| Compound | Symmetry | System | Functional | Median heat-carrier MFP [nm] |
|---|---|---|---|---|
| NaAu(SO4)2 | P21/c | at 300 K | ML-r2SCAN+U | 6 |
| K2Zn6Fe2GeS12 | P-1 | 300 K | ML-r²SCAN | 12 |
| BaSeO4 | Cmce | 300 K | ML-r²SCAN | 9 |
| K2SiAgSb3S10 | Pnn2 | 300 K | ML-r2SCAN+rVV10 | 10 |
| Ba5V5GaO19 | Pbcm | 300 K | ML-r²SCAN | 16 |
| AlRuO4 | P21/c | 300 K | ML-r2SCAN+U | 67 |
| La3In4BiTe4O24 | P4/mbm | 300 K | ML-r²SCAN | 38 |
| GdFe3(YO3)4 | R32 | 300 K | ML-r2SCAN+U | 20 |
| SrZn7O8 | P3m1 | at 300 K | ML-r²SCAN | 28 |
| MoMn2P12 | C2/c | 300 K | ML-r²SCAN | 100 |
| vacancy-ordered double perovskite Rb2TiBr6 | - | 300 K | ML-r2SCAN+rVV10 | 3.6 |
| NaLi3ZrO4 | Cmcm | 300 K | ML-r²SCAN | 11 |
| Ba4AgYO6 | Pmc21 | 300 K | ML-r²SCAN | 14 |
| Mg3SeSO | P-3m1 | 300 K | ML-r2SCAN+rVV10 | 10 |
| Sr2HBrO | P3m1 | 300 K | ML-r2SCAN+rVV10 | 23 |
| Y3HfSb3S12 | Cc | 300 K | ML-r2SCAN+rVV10 | 20 |